Estimates from a network trained on simulations for real and hypothetical materials (not calculations):

When amorphous Y95O5 at 2.745 g/cm³ is calculated with ML-r2SCAN+rVV10 (remark: a learned potential made the glass), the modulus of elasticity is 63 GPa. When a-Zr0.51Ti0.31Si0.18 is calculated with ML-r2SCAN meta-GGA (remark: a learned potential made the glass; the modulus is about 15% above a fully relaxed glass's), the modulus of elasticity is 100 GPa. When non-crystalline Se0.51Sb0.4Ge0.09 is calculated with ML-r2SCAN+rVV10 (remark: a learned potential made the glass), the modulus of elasticity is 21.1 GPa. When a-Fe0.74Si0.13P0.08Zr0.05 is calculated with ML-r2SCAN meta-GGA (remark: a learned potential made the glass; the modulus is about 15% above a fully relaxed glass's), the modulus of elasticity is 148 GPa. We ran ML-r2SCAN+rVV10 on amorphous Sc72Si28 oxide (remark: a learned potential made the glass) and found that its modulus of elasticity is 114 GPa. We ran ML-r2SCAN+rVV10 on amorphous H70Mo11C14N5 at 2.214 g/cm³ (remark: a learned potential made the glass) and found that its modulus of elasticity is 172 GPa. When amorphous La52Ta31Sb17 oxide is calculated with ML-r2SCAN+rVV10 (remark: a learned potential made the glass), the modulus of elasticity is 84 GPa. When non-crystalline Hf0.37Ti0.27Al0.24Mg0.12O1.76 is calculated with ML-r2SCAN+rVV10 (remark: a learned potential made the glass), the modulus of elasticity is 140 GPa. When non-crystalline S0.56Sr0.25Ta0.19 is calculated with ML-r2SCAN+rVV10 (remark: a learned potential made the glass), the modulus of elasticity is 41.7 GPa. When non-crystalline Ta0.56Al0.44O2.06 is calculated with ML-r2SCAN+rVV10 (remark: a learned potential made the glass), the modulus of elasticity is 105 GPa. We ran ML-r2SCAN meta-GGA on a-Co0.65Si0.24B0.11 (remark: a learned potential made the glass; the modulus is about 15% above a fully relaxed glass's) and found that its modulus of elasticity is 186 GPa. We ran ML-r2SCAN+rVV10 on non-crystalline phosphorus aluminum oxynitride (Al/(P+Al) = 0.16, N/(N+O) = 0.2) (remark: a learned potential made the glass) and found that its modulus of elasticity is 78 GPa.